| formula | space group | case | method | defect formation enthalpy ΔHf [eV] |
|---|---|---|---|---|
| monoclinic HgMgNa₃SbO₆ | C2 | neutral vacant O site (VO), O-rich limit | ML-r²SCAN | 3.08 |